Neural-network predictions for possibly hypothetical materials (not calculations).

We ran ML-r²SCAN on tetragonal Zr<sub>12</sub>Sn<sub>2</sub>RuO<sub>28</sub>(PO<sub>4</sub>) in I-42m (remark: without LO-TO splitting) and found that its highest-frequency Γ mode without LO–TO splitting is 884 cm^-1.
We ran ML-r2SCAN+rVV10 on Mo4H5FO2 in P21/c (remark: without LO-TO splitting) and found that its highest-frequency Γ mode without LO–TO splitting is 2098 cm^-1.